Estimated by a model fitted to DFT

Q: What does surrogate HSE06 give for a C interstitial defect adjacent to a Cu interstitial defect in diamond cubic silicon (space group Fd-3m, cubic) (remark: shallow levels aren't counted)?
A: The donor level (0/1+) below E<sub>c</sub> is 0.69 eV.

Q: What does ML-HSE06 give for a substitutional In impurity at the Mg site adjacent to a substitutional Sn impurity at the Mg site in magnesium oxide (MgO) (space group Fm-3m, cubic) (remark: shallow levels aren't counted)?
A: The transition level (1+/3+) below E<sub>c</sub> is 2.48 eV.